Output of a DFT surrogate for known or invented materials (not calculations).

ScRh3/β-Ga2O3(-201) by ML-r2SCAN with HSE06 band edges (remark: this method failed a lab check) -> n-type SBH -0.12 eV
Mo3Ge on ZnO(0001) by ML-r2SCAN with HSE06 band edges (remark: this method failed a lab check) -> n-type SBH -0.24 eV
ErPt2/Ge(111) by ML-r2SCAN with HSE06 band edges (remark: this method failed a lab check; 4f levels left out) -> n-type SBH 0.52 eV
PdGa/β-Ga2O3(001) by ML-r2SCAN with HSE06 band edges (remark: this method failed a lab check) -> n-type SBH 1.06 eV
Ta3Sb/Ge(001) by ML-r2SCAN with HSE06 band edges (remark: this method failed a lab check) -> n-type SBH 0.60 eV
Ni2In3 on β-Ga2O3(100) by ML-r2SCAN with HSE06 band edges (remark: this method failed a lab check) -> n-type SBH 0.42 eV
LaIr2/H-terminated diamond(111) by ML-r2SCAN with HSE06 band edges (remark: this method failed a lab check) -> n-type SBH 3.45 eV
VB2/GaAs(110) by ML-r2SCAN with HSE06 band edges (remark: this method failed a lab check) -> n-type SBH 0.46 eV
Sc5Si3/GaAs(110) by ML-r2SCAN with HSE06 band edges (remark: this method failed a lab check) -> n-type SBH 0.42 eV
HfSi/GaN(0001) by ML-r2SCAN with HSE06 band edges (remark: this method failed a lab check) -> n-type SBH 0.51 eV
Ta3Sb/CdZnTe2(001) by ML-r2SCAN with HSE06 band edges (remark: this method failed a lab check) -> n-type SBH 0.83 eV
LaZn/α-Ga2O3(0001) by ML-r2SCAN with HSE06 band edges (remark: this method failed a lab check) -> n-type SBH 0.00 eV
HfRh3/Si(111), with segregated Se by ML-r2SCAN with HSE06 band edges (remark: this method failed a lab check) -> n-type SBH 0.52 eV
CaGe/4H-SiC(000-1) by ML-r2SCAN with HSE06 band edges (remark: this method failed a lab check) -> n-type SBH 2.56 eV
PdSb2/GaN(000-1) by ML-r2SCAN with HSE06 band edges (remark: this method failed a lab check) -> n-type SBH 1.73 eV
Re on Ge(111) by ML-r2SCAN with HSE06 band edges (remark: this method failed a lab check) -> n-type SBH 0.60 eV
PtGe/SiGe(110) by ML-r2SCAN with HSE06 band edges (remark: this method failed a lab check) -> n-type SBH 0.86 eV
Ti2Pd/Ga2AsP(110) by ML-r2SCAN with HSE06 band edges (remark: this method failed a lab check) -> n-type SBH 0.91 eV
TiAl on AlGaN2(10-10) by ML-r2SCAN with HSE06 band edges (remark: this method failed a lab check) -> n-type SBH 1.46 eV
RhBi on GaP(001) by ML-r2SCAN with HSE06 band edges (remark: this method failed a lab check) -> n-type SBH 1.35 eV
LaB6/H-terminated diamond(111) by ML-r2SCAN with HSE06 band edges (remark: this method failed a lab check) -> n-type SBH 4.19 eV
TaNi3/InGaAs2(001) by ML-r2SCAN with HSE06 band edges (remark: this method failed a lab check) -> n-type SBH 0.01 eV
Sr/AlN(0001) by ML-r2SCAN with HSE06 band edges (remark: this method failed a lab check) -> n-type SBH 1.84 eV
Nb3Sb/Si(110) by ML-r2SCAN with HSE06 band edges (remark: this method failed a lab check) -> n-type SBH 0.37 eV
PdSn3/Ge(111) by ML-r2SCAN with HSE06 band edges (remark: this method failed a lab check) -> n-type SBH 0.68 eV
Rh2Si/α-Ga2O3(11-20) by ML-r2SCAN with HSE06 band edges (remark: this method failed a lab check) -> n-type SBH 0.64 eV
Cu/AlGaN2(000-1) by ML-r2SCAN with HSE06 band edges (remark: this method failed a lab check) -> n-type SBH 2.81 eV
Ni2In3 on GaN(000-1) by ML-r2SCAN with HSE06 band edges (remark: this method failed a lab check) -> n-type SBH 1.66 eV
TiGa3/SiGe(110) by ML-r2SCAN with HSE06 band edges (remark: this method failed a lab check) -> n-type SBH 0.63 eV
YS on AlN(10-10) by ML-r2SCAN with HSE06 band edges (remark: this method failed a lab check) -> n-type SBH 2.14 eV
Zr2Si/3C-SiC(110) by ML-r2SCAN with HSE06 band edges (remark: this method failed a lab check) -> n-type SBH 0.55 eV
AuIn2 on c-BN(001) by ML-r2SCAN with HSE06 band edges (remark: this method failed a lab check) -> n-type SBH 3.13 eV